Estimates, from a fitted model

For each compound: ML-estimated elastic stiffness constant C11 [GPa]; ML-estimated thermal conductivity [W/(m K)]; ML-estimated linear thermal expansivity [10⁻⁶/K]; ML-estimated energy of formation [eV atom⁻¹]
SRuO4 185 6.6 10.0 -1.3
Co0.98Ir0.02 280 120 12.9 0.00
LiTbO2 [R-3m, no. 166] 188 3.9 11.8 -3.2
C2.949Ce0.2La1.8 150 2.7 9.8 -0.36
Ca3CdO9V2 141 2.4 9.8 -2.8
zirconium(IV) bromide 19.0 0.9 29.2 -1.6
In3Si 63 42 23.4 0.01
LaDy2Ni2O [I4/mmm] 125 9 12.0 -1.2
Pr2Zr2Mo3O13 285 3.1 7.8 -3.0
Ca0.6Sr0.4F2 140 4.1 19.3 -4.2
barium bromochloride 55 1.0 29.5 -2.8
CsKCl2 37.9 1.4 40.4 -2.3
Si3(YO3)4 250 4.8 5.0 -3.7
Hf0.69Y0.31O1.909 325 3.1 7.7 -3.9
Mo3As7 259 7.9 9.8 -0.27
selenium(VI) fluoride 8.9 1.5 35.3 -1.6
CdBrF 89 1.6 21.7 -1.7
K0.85Cs0.15NiCl3 36.3 1.1 29.0 -1.6
Mn0.784Co0.196Mg0.01Ca0.01CO3 209 3.4 12.0 -1.8
ScN0.99O0.01 411 25 8.7 -2.2
Al0.2Zr3.8 137 13 7.5 -0.11
Ti0.06Nb0.94C 653 46 7.4 -0.73
Sc1.6Ir2In0.4 284 57 8.9 -0.9
PdRe2O6 325 13 4.5 -1.4
Co4Rh 273 90 11.8 -0.02
ZnGe0.94Sn0.06P2 128 22 6.4 -0.27